Approximate values from a learned model:

Crystal & Symmetry & Theory & Ranganathan–Ostoja-Starzewski anisotropy index \\
\hline
La₄IrAg₃ & No. 123 & ML-DFT (r2SCAN) & 0.44 \\
Ni₂CoOsN & No. 123 & ML-DFT (r2SCAN) & 0.57 \\
Ba4Ra2Nb3N9 & Cmcm & ML-DFT (r2SCAN) & 0.93 \\
Cu₄PbP₁₀ & No. 160 & ML-DFT (r2SCAN) & 0.48 \\
CrNb & No. 187 & ML-DFT (r2SCAN) & 0.58 \\
ScAlCr₂S₆ & No. 146 & ML-DFT (r2SCAN) & 0.126 \\
HgNbS₄ & No. 31 & ML-r²SCAN+rVV10 & 5.0 \\
Sc₂Ti₁₄Mn₇CrN₈ & No. 38 & ML-DFT (r2SCAN) & 0.091 \\
Ti₄CrIn₃ & No. 123 & ML-DFT (r2SCAN) & 0.83 \\
Ba₈IrLa₃ & No. 166 & ML-r²SCAN+rVV10 & 1.91 \\
Pt₇H₉Cl₄Hg₂NSe & No. 2 & ML-r²SCAN+rVV10 & 3.8 \\
Mg₂Co₂Ge & No. 123 & ML-DFT (r2SCAN) & 0.69 \\